1L α-In2Se3 (octahedral In down)/Au(111) was studied in ML-r²SCAN+rVV10, where its unrelaxed work of separation equals 0.72 J/m².
Within ML-r²SCAN+rVV10, 1L ZrS2/Mg(10-10) is found to have a unrelaxed work of separation of 1.13 J/m².
Within ML-r²SCAN+rVV10, 1L BiOBr/IrTe2 is found to have a unrelaxed work of separation of 0.23 J/m².
1L SnO/Ti(10-10) was studied in ML-r²SCAN+rVV10, where its unrelaxed work of separation equals 2.79 J/m².
monolayer WSi2N4 on ZrSiTe was studied in ML-r²SCAN+rVV10, where its unrelaxed work of separation equals 0.29 J/m².
1L GeS/Cd(10-10) was studied in ML-r²SCAN+rVV10, where its unrelaxed work of separation equals 0.50 J/m².
Within ML-r²SCAN+rVV10, 1L PtSe2/NbS2 is found to have a unrelaxed work of separation of 0.32 J/m².
1L PdSe2/CuZn(110) was studied in ML-r²SCAN+rVV10, where its unrelaxed work of separation equals 1.86 J/m².
1L PbI2/Os(0001) was studied in ML-r²SCAN+rVV10, where its unrelaxed work of separation equals 0.61 J/m².
1L Sb2Te3/NiSi2(110) was studied in ML-r²SCAN+rVV10, where its unrelaxed work of separation equals 0.56 J/m².
Within ML-r²SCAN+rVV10, 1L MoSi2N4/Ir(110) is found to have a unrelaxed work of separation of 0.77 J/m².
1L BiOBr/Ca2N was studied in ML-r²SCAN+rVV10, where its unrelaxed work of separation equals 1.56 J/m².
1L MoSi2N4/Zn(0001) was studied in ML-r²SCAN+rVV10, where its unrelaxed work of separation equals 0.37 J/m².
Within ML-r²SCAN+rVV10, 1L arsenene/NiSi2(111) is found to have a unrelaxed work of separation of 0.73 J/m².
1L h-BN/TaS2 was studied in ML-r²SCAN+rVV10, where its unrelaxed work of separation equals 0.28 J/m².
monolayer BiOBr on TaN(110) was studied in ML-r²SCAN+rVV10, where its unrelaxed work of separation equals 1.57 J/m².
1L GaS/Zn(0001) was studied in ML-r²SCAN+rVV10, where its unrelaxed work of separation equals 0.32 J/m².
Within ML-r²SCAN+rVV10, 1L HfS2/Ru(0001) is found to have a unrelaxed work of separation of 1.62 J/m².
1L ZrSe2/Pt3Sn(111) was studied in ML-r²SCAN+rVV10, where its unrelaxed work of separation equals 0.99 J/m².
monolayer PtSe2 on ZrTe2 was studied in ML-r²SCAN+rVV10, where its unrelaxed work of separation equals 0.26 J/m².
Within ML-r²SCAN+rVV10, 1L SnS/Tl(0001) is found to have a unrelaxed work of separation of 0.49 J/m².
Within ML-r²SCAN+rVV10, monolayer Bi2Se3 on CoSi2(110) is found to have a unrelaxed work of separation of 1.50 J/m².
1L SnS2/graphite was studied in ML-r²SCAN+rVV10, where its unrelaxed work of separation equals 0.28 J/m².
Within ML-r²SCAN+rVV10, 1L phosphorene/TaN(110) is found to have a unrelaxed work of separation of 3.22 J/m².
Within ML-r²SCAN+rVV10, 1L WSSe (S side down)/Os(10-10) is found to have a unrelaxed work of separation of 1.57 J/m².
1L Bi2Te3/VTe2 was studied in ML-r²SCAN+rVV10, where its unrelaxed work of separation equals 0.26 J/m².
Within ML-r²SCAN+rVV10, 1L ZrNCl/Sb(01-12) is found to have a unrelaxed work of separation of 0.27 J/m².
Within ML-r²SCAN+rVV10, monolayer GaTe on AuIn2(111) is found to have a unrelaxed work of separation of 0.33 J/m².
monolayer Bi2Te3 on Pd(110) was studied in ML-r²SCAN+rVV10, where its unrelaxed work of separation equals 2.61 J/m².
Within ML-r²SCAN+rVV10, 1L ZrNCl/PdBi2 is found to have a unrelaxed work of separation of 0.29 J/m².
Within ML-r²SCAN+rVV10, monolayer ZrNCl on Ag(110) is found to have a unrelaxed work of separation of 0.47 J/m².
Within ML-r²SCAN+rVV10, 1L BiOBr/Ru(10-10) is found to have a unrelaxed work of separation of 0.71 J/m².